Estimated by a model fitted to DFT

Pnma GdScO3(001) grown on Cmcm La3TaO7(001)
functional: ML-r²SCAN+rVV10
work of separation (WoS): 1.66 J/m^2

P-421c Pd4Se(001) grown on Pnma Cr3C(011)
functional: ML-r²SCAN+rVV10
work of separation (WoS): 4.33 J/m^2

R3m KBrO3(11-20) grown on Cmc21 Bi2GeO5(110)
functional: ML-r²SCAN+rVV10
work of separation (WoS): 0.42 J/m^2

Cd(0001)/SrHfO3(001) (orthorhombic perovskite type) interface
functional: ML-r²SCAN+rVV10
remark: this method failed a lab check: a work of adhesion's change between two substrates
interfacial cleavage energy: 0.66 J/m^2

P6/mmm SrPd5(11-21) grown on R-3c AlF3(01-12)
functional: ML-r²SCAN+rVV10
remark: this method failed a lab check: work of separation
work of separation (WoS): 0.63 J/m^2

Pnnm CuSe2(010) on Pnma Ba3GeO(010)
functional: ML-r²SCAN+rVV10
remark: this method failed a lab check: work of separation
work of separation (WoS): 1.12 J/m^2

P63/mmc Ta4AlC3(0001) grown on F-43m ZnSe(111)A
functional: ML-r²SCAN+rVV10
remark: this method failed a lab check: work of separation
work of separation (WoS): 2.11 J/m^2

C2/m CoGe(110) on I-4 Cu2ZnSnS4(100)
functional: ML-r²SCAN+rVV10
remark: this method failed a lab check: work of separation
work of separation (WoS): 1.82 J/m^2

Pnma SrNbO3(010) grown on Pm-3m LaMg(100)
functional: ML-r²SCAN+rVV10
work of separation (WoS): 2.88 J/m^2

Re(0001) on VSi2(11−21) (C40 structure)
functional: ML-r²SCAN+rVV10
remark: this method has passed no lab check, and failed one on pairs that react
interfacial cleavage energy: 4.52 J/m^2

Im-3m V(100) on Pm-3m MgAg(111)
functional: ML-r²SCAN+rVV10
work of separation (WoS): 2.68 J/m^2

Fd-3m NdMg2(100) grown on F-43m GaSb(100)
functional: ML-r²SCAN+rVV10
remark: this method failed a lab check: work of separation
work of separation (WoS): 2.33 J/m^2

P42/mnm CrO2(100) grown on P-62m NaO(10-10)
functional: ML-r²SCAN+rVV10
remark: this method failed a lab check: work of separation
work of separation (WoS): 1.79 J/m^2

Bi(0001)/Ta-ended Ta2N(10−11) (ε-Fe2N type) interface
functional: ML-r²SCAN+rVV10
remark: this method has passed no lab check, and failed one on pairs that react
interfacial cleavage energy: 2.57 J/m^2

Pm-3m HfIr3(111) grown on Pm-3m SrTiO3(100)
functional: ML-r²SCAN+rVV10
remark: this method failed a lab check: work of separation
work of separation (WoS): 1.94 J/m^2

I4/mmm Gd2BiO2(101) grown on Pm-3m ScPd3(100)
functional: ML-r²SCAN+rVV10
work of separation (WoS): 1.92 J/m^2

Im-3m Fe(110) on P42/mnm MgF2(110)
functional: ML-r²SCAN+rVV10
remark: this method failed a lab check: work of separation
work of separation (WoS): 0.76 J/m^2

Pmmn Cu3Ge(100) grown on P42/mnm MnO2(110)
functional: ML-r²SCAN+rVV10
remark: this method failed a lab check: work of separation
work of separation (WoS): 1.57 J/m^2

Cmcm LaRh(010) grown on R-3m KNdS2(10-14)
functional: ML-r²SCAN+rVV10
remark: this method failed a lab check: work of separation
work of separation (WoS): 0.78 J/m^2

Fm-3m HfC(100) on I41/a SrMoO4(112)
functional: ML-r²SCAN+rVV10
remark: this method failed a lab check: work of separation
work of separation (WoS): 1.14 J/m^2

Pd(111) on Mo-ended MoB2(0001) (rhombohedral MoB2 structure)
functional: ML-r²SCAN+rVV10
remark: this method has passed no lab check, and failed one on pairs that react
interfacial cleavage energy: 4.67 J/m^2

Pm-3m FeNi3(111) grown on P63mc CdS(0001)A
functional: ML-r²SCAN+rVV10
remark: this method failed a lab check: work of separation
work of separation (WoS): 1.89 J/m^2

P-3m1 SrMg2Bi2(0001) on P3221 SiO2(01-11)
functional: ML-r²SCAN+rVV10
work of separation (WoS): 1.62 J/m^2

Ir(111)/Ti-ended Ti2SnC(0001) (211 MAX type) interface
functional: ML-r²SCAN+rVV10
remark: this method has passed no lab check, and failed one on pairs that react
interfacial cleavage energy: 6.08 J/m^2

Fd-3m LaRu2(111) on P-3m1 TiTe2(0001)
functional: ML-r²SCAN+rVV10
work of separation (WoS): 1.58 J/m^2

Pm-3m SrHg(100) grown on I4/mcm Ni2B(101)
functional: ML-r²SCAN+rVV10
work of separation (WoS): 2.65 J/m^2

I4/mcm CuAl2(211) grown on Cmcm ZrGe2(001)
functional: ML-r²SCAN+rVV10
work of separation (WoS): 2.09 J/m^2

P63/mcm Y5Ge3(0001) grown on Pm-3m TiRu(111)
functional: ML-r²SCAN+rVV10
work of separation (WoS): 3.46 J/m^2

Pm-3m KMgF3(110) on P-3m1 CaI2(0001)
functional: ML-r²SCAN+rVV10
work of separation (WoS): 0.22 J/m^2

Ti(0001) on MoSi2(001) (molybdenum disilicide structure)
functional: ML-r²SCAN+rVV10
remark: this method has passed no lab check, and failed one on pairs that react
interfacial cleavage energy: 4.63 J/m^2

Os(0001)/C(001) (diamond structure) interface
functional: ML-r²SCAN+rVV10
remark: this method failed its lab check
interfacial cleavage energy: 5.03 J/m^2

R-3m B6O(0001) grown on P42/mnm TiO2(101)
functional: ML-r²SCAN+rVV10
work of separation (WoS): 3.23 J/m^2